Estimated by a model fitted to DFT

compound & functional & remark & work of separation [J/m²] \\
\hline
film of Immm V$_3$B$_4$ (001) on Pm-3m HoRh (100) & ML-predicted r2SCAN+rVV10 & - & 4.6 \\
film of Fm-3m thorium monophosphide (100) on P2$_1$/c arsenic triselenide (010) & ML-predicted r2SCAN+rVV10 & this method failed a lab check: work of separation & 0.8 \\